At the ML-DFT (r2SCAN) level, Al4Zn3Cu4Ni12Ag (space group P42/mnm) shows a plasma frequency of 4.37 eV.
At the ML-DFT (r2SCAN) level, an Ir3Cd gate electrode on a-SiO2 (remark: a learned potential made the glass; this method failed a lab check) shows an effective work function of 4.03 eV.
According to ML-r²SCAN+rVV10, a neutral I vacancy in Na2ZrI6 (space group P-31m) (I-rich) has a formation energy of 2.74 eV.
According to ML-DFT (r2SCAN), Co7Ga4Ti3ErSi2 (space group P3m1) has a plasma frequency of 1.75 eV.
At the ML-DFT (r2SCAN) level, GaZnAuLi3As3 (space group C2221) shows a shear modulus of 38.3 GPa.
At the ML-DFT (r2SCAN) level, a (101)-oriented surface of In2AuTi (space group P4/mmm) shows a work function of 4.23 eV.
At the ML-DFT (r2SCAN) level, TiPtY2K2O8 (space group P21) shows a formation energy of -2.68 eV/atom.
At the ML-DFT (r2SCAN) level, Y3Si6Ge2Ir2Pt6 (space group Cmmm) shows a resistivity at 300 K of 34.5 μΩ cm.
According to ML-hybrid DFT (HSE06), H23RhC25S3N11 (space group P21/c) has an estimated band gap of 2.11 eV.
At the ML-r²SCAN+rVV10 level, the ScAlN2 (100) (Pmc21) [wurtzite (11-20)]/NbN (10-10) (P-6m2) interface (remark: this method failed a lab check) shows a work of separation of 1.92 J/m².
At the ML-DFT (r2SCAN) level, a (10-3)-oriented surface of Pd3NiGe4 (space group P21/m) shows a work function of 4.71 eV.
According to ML-DFT (r2SCAN), a dilute Ag solute in Sn (space group I41/amd) has a heat of solution from its element of 0.42 eV.
According to ML-r²SCAN+rVV10, cadmium aluminum selenide (space group I-42m) has a static dielectric constant of 8.4.
According to ML-r²SCAN with HSE06 band edges, C on N's site in BaZrN2 (space group P4/nmm) (remark: further charges may be stable) has a transition level above valence band (0/-1) of 0.80 eV.
At the ML-DFT (r2SCAN) level, the (010) surface of Pm3Si5 (space group Fdd2) shows a surface energy of 1.02 J/m2.
At the ML-DFT (r2SCAN) level, TlCaO2Br (space group P21/m) shows a hole mass of 2.81 m_e.
According to ML-r²SCAN+rVV10, monolayer antimonene on Sn(101) has a unrelaxed work of separation of 0.44 J/m².
At the ML-DFT (r2SCAN) level, largely disordered Al3Ca on amorphous HfSiO4 (remark: a learned potential made the glass; this method failed a lab check) shows an effective work function of 3.63 eV.
According to ML-DFT (r2SCAN), a-Hf19B23C25N33 (at.%, density 2.934 g/cm³) (remark: a learned potential made the glass) has a static dielectric constant of 13.3.
At the ML-r²SCAN with hybrid band edges level, a-In0.8Ga0.2O1.5 on top of InGaSb2 (remark: a learned potential made the glass; this method failed a lab check) shows an electron barrier of -0.15 eV.
At the ML-r²SCAN+rVV10 level, a-(In2O3)0.307(ZnO)0.392(SnO2)0.17(GeO2)0.131 (remark: a learned potential made the glass) shows a formation energy of -1.72 eV/atom.
At the ML-r²SCAN+rVV10 level, C28H22N4 (space group P-1) shows a bulk modulus of 12.5 GPa.
According to ML-r²SCAN+rVV10 with HSE06 band edges, a film of ScSe (100) (Fm-3m) on SrO (100) (Fm-3m) (remark: this method failed a lab check) has an electron barrier of 0.62 eV.
According to ML-DFT (r2SCAN), SnInV4C2 (space group Pmmm) has a plasma frequency of 2.91 eV.